1. ordered Hf0.75Zr0.25O2 (#1), antisite Zr on the Hf sublattice: ML-HSE06 (remark: further charges may be stable) (0/-) thermodynamic transition level above the valence band edge 5.48 eV
2. NaTbO2 (C2/c), C on O's site: ML-r2SCAN with HSE06 band edges (remark: further charges may be stable; 4f levels left out) (0/-) thermodynamic transition level above the valence band edge 3.47 eV